Output of a DFT surrogate (not simulated directly):

Compound; Functional; γ_int [J/m2]
VSb2/BAs(001) contact; ML-DFT (r2SCAN); 0.91
NiSi2/GaN(000-1) contact; ML-DFT (r2SCAN); 1.21
Sc3RuC4/ZnS(110) contact; ML-DFT (r2SCAN); -0.78
Sc2Pt/SiGe(100) contact; ML-DFT (r2SCAN); -0.08
Y5Si3 on SiGe(001); ML-DFT (r2SCAN); 0.11
MoN on InGaP2(001); ML-DFT (r2SCAN); -2.26
LaGe on 6H-SiC(0001); ML-DFT (r2SCAN); 1.78
TiRu on CdSe(0001); ML-DFT (r2SCAN); 0.69